{"compound": "YFeN2", "space_group": "P1", "system": "temperature: 300", "method": "ML-r2SCAN+rVV10", "mean lattice thermal conductivity with one isotope of each element at 300 K by the Boltzmann equation in r2SCAN [W/(m K)]": 8.4}
{"compound": "sodium triniobate (NaNb3O8)", "space_group": "P21/c", "system": "absolute temperature 300 K", "method": "ML-r2SCAN meta-GGA", "isotopically pure lattice thermal conductivity [W/(m K)]": 2.84}
{"compound": "Mn2Ca3Si3O12", "space_group": "I41/a", "system": "absolute temperature 300 K", "method": "ML-r2SCAN+U", "isotopically pure lattice thermal conductivity [W/(m K)]": 2.92}
{"compound": "CaSnPOF13", "space_group": "C222", "system": "at 300 K", "method": "ML-r2SCAN meta-GGA", "isotopically pure lattice thermal conductivity [W/(m K)]": 0.68}
{"compound": "In6O10", "space_group": "R-3", "method": "ML-r2SCAN meta-GGA", "mean lattice thermal conductivity with one isotope of each element at 300 K by the Boltzmann equation in r2SCAN [W/(m K)]": 5.9}
{"compound": "RbZn2HV2O8", "space_group": "P-1", "system": "absolute temperature 300 K", "method": "ML-r2SCAN meta-GGA", "isotopically pure lattice thermal conductivity [W/(m K)]": 1.16}
{"compound": "AlPTe4", "space_group": "P-42c", "system": "absolute temperature 300 K", "method": "ML-r2SCAN+rVV10", "isotopically pure lattice thermal conductivity [W/(m K)]": 1.21}
{"compound": "TiInAgO4", "space_group": "Imma", "method": "ML-r2SCAN meta-GGA", "mean lattice thermal conductivity with one isotope of each element at 300 K by the Boltzmann equation in r2SCAN [W/(m K)]": 2.01}
{"compound": "DyAgSe2", "space_group": "I41md", "system": "temperature: 300", "method": "ML-r2SCAN meta-GGA", "mean lattice thermal conductivity with one isotope of each element at 300 K by the Boltzmann equation in r2SCAN [W/(m K)]": 0.95}
{"compound": "wurtzite-derived MoZn3N4", "system": "absolute temperature 300 K", "method": "ML-r2SCAN meta-GGA", "isotopically pure lattice thermal conductivity [W/(m K)]": 34}
{"compound": "HfP2Se6", "space_group": "R3", "system": "absolute temperature 300 K", "method": "ML-r2SCAN+rVV10", "isotopically pure lattice thermal conductivity [W/(m K)]": 2.56}
{"compound": "glaserite-type Ru2NaRb3O8", "method": "ML-r2SCAN meta-GGA", "mean lattice thermal conductivity with one isotope of each element at 300 K by the Boltzmann equation in r2SCAN [W/(m K)]": 0.68}
{"compound": "TcCoBi2O6", "space_group": "C2/c", "method": "ML-r2SCAN+rVV10", "mean lattice thermal conductivity with one isotope of each element at 300 K by the Boltzmann equation in r2SCAN [W/(m K)]": 2.48}
{"compound": "Bi2LaO4Cl", "space_group": "P4/mmm", "system": "absolute temperature 300 K", "method": "ML-r2SCAN meta-GGA", "isotopically pure lattice thermal conductivity [W/(m K)]": 5.2}
{"compound": "SnAlBaS4", "space_group": "Pna21", "system": "absolute temperature 300 K", "method": "ML-r2SCAN+rVV10", "isotopically pure lattice thermal conductivity [W/(m K)]": 1.00}
{"compound": "LiNbO3-type magnesium metastannate", "method": "ML-r2SCAN meta-GGA", "mean lattice thermal conductivity with one isotope of each element at 300 K by the Boltzmann equation in r2SCAN [W/(m K)]": 18.8}
{"compound": "SnCr2Mn2YSbO12", "space_group": "P42nm", "system": "absolute temperature 300 K", "method": "ML-r2SCAN+U", "isotopically pure lattice thermal conductivity [W/(m K)]": 8.3}
{"compound": "Cr2V2MgCaO13", "space_group": "P21/c", "system": "absolute temperature 300 K", "method": "ML-r2SCAN+U", "isotopically pure lattice thermal conductivity [W/(m K)]": 1.34}
{"compound": "Sn2Si5O12", "space_group": "I-42m", "system": "absolute temperature 300 K", "method": "ML-r2SCAN meta-GGA", "isotopically pure lattice thermal conductivity [W/(m K)]": 1.42}
{"compound": "W2AgYO8", "space_group": "I-4", "system": "absolute temperature 300 K", "method": "ML-r2SCAN meta-GGA", "isotopically pure lattice thermal conductivity [W/(m K)]": 1.84}
{"compound": "Ga5AgSe8", "space_group": "P-42m", "system": "absolute temperature 300 K", "method": "ML-r2SCAN+rVV10", "isotopically pure lattice thermal conductivity [W/(m K)]": 2.84}
{"compound": "NbPO4", "space_group": "C2/m", "system": "absolute temperature 300 K", "method": "ML-r2SCAN+U", "isotopically pure lattice thermal conductivity [W/(m K)]": 11.3}
{"compound": "HfLiRbCs2O4", "space_group": "P-1", "system": "temperature: 300", "method": "ML-r2SCAN meta-GGA", "mean lattice thermal conductivity with one isotope of each element at 300 K by the Boltzmann equation in r2SCAN [W/(m K)]": 0.62}
{"compound": "Cu3Co4ScHo6O16", "space_group": "Pbam", "system": "absolute temperature 300 K", "method": "ML-r2SCAN meta-GGA", "isotopically pure lattice thermal conductivity [W/(m K)]": 2.98}
{"compound": "InAuS2", "space_group": "Pm-3n", "system": "absolute temperature 300 K", "method": "ML-r2SCAN+rVV10", "isotopically pure lattice thermal conductivity [W/(m K)]": 2.17}
{"compound": "FeCrTiAs3O12", "space_group": "R3c", "system": "absolute temperature 300 K", "method": "ML-r2SCAN+U", "isotopically pure lattice thermal conductivity [W/(m K)]": 4.4}
{"compound": "URa2S6", "space_group": "P42/nmc", "method": "ML-r2SCAN+rVV10", "mean lattice thermal conductivity with one isotope of each element at 300 K by the Boltzmann equation in r2SCAN [W/(m K)]": 1.48}
{"compound": "ZnSc6Ca2Se8S4", "space_group": "Cm", "system": "absolute temperature 300 K", "method": "ML-r2SCAN meta-GGA", "isotopically pure lattice thermal conductivity [W/(m K)]": 2.19}
{"compound": "Ba4P2Te2S5", "space_group": "P4/mbm", "system": "at 300 K", "method": "ML-r2SCAN+rVV10", "isotopically pure lattice thermal conductivity [W/(m K)]": 1.06}
{"compound": "cesium selenide (Cs2Se)", "space_group": "Fm-3m", "system": "absolute temperature 300 K", "method": "ML-r2SCAN+rVV10", "isotopically pure lattice thermal conductivity [W/(m K)]": 1.47}
{"compound": "scandium oxyfluoride (ScOF)", "space_group": "Pmmn", "system": "absolute temperature 300 K", "method": "ML-r2SCAN+rVV10", "isotopically pure lattice thermal conductivity [W/(m K)]": 12.3}
{"compound": "Hg2Mn2Cs4Br3Cl9", "space_group": "Imma", "system": "absolute temperature 300 K", "method": "ML-r2SCAN+U+rVV10", "isotopically pure lattice thermal conductivity [W/(m K)]": 0.43}